Estimates for ideal, clean interfaces

Crystal & Functional & Work of separation W$_{sep}$ [J/m²] \\
\hline
R-3c Ti2O3(0001) on Pa-3 PdAs2(111) & surrogate r²SCAN+rVV10 & 2.24 \\
film of hexagonal Nb$_{3}$S$_{4}$(10$\bar{1}$0) on tetragonal TaAs(001) & surrogate r²SCAN+rVV10 & 2.55 \\